Learned estimates of DFT results for possibly hypothetical materials (not calculations).

Formula  Space group  System  Functional  Energy to exchange two nearby atoms [eV]
tetragonal ScIrGe  P4/nmm  Sc_Ir–Ir_Sc double antisite, charge: 0  ML-r2SCAN  3.00
monoclinic Mg₇ZnIn₁₆O₃₂  P2₁/c  In_Mg–Mg_In double antisite, charge: 0  ML-r2SCAN  0.16
tetragonal Cd₅TeSe₄  I-4m2  Te_Cd–Cd_Te double antisite, charge: 0  ML-r2SCAN  3.90
hexagonal PrAgZn  P-62m  Ag_Zn–Zn_Ag double antisite, charge: 0  ML-r2SCAN  0.12
orthorhombic platinum silicide  Cmcm  Pt_Si–Si_Pt double antisite, charge: 0  ML-r2SCAN  2.18
tetragonal CaRu₂B₂  I4/mmm  Ru_Ca–Ca_Ru double antisite, charge: 0  ML-r2SCAN  5.40
monoclinic NaY₂OsO₆  P2₁/c  Os_Y–Y_Os double antisite, charge: 0  ML-r2SCAN  3.36
FeSi-type PdGa  -  Ga_Pd–Pd_Ga double antisite, charge: 0  ML-r2SCAN  1.94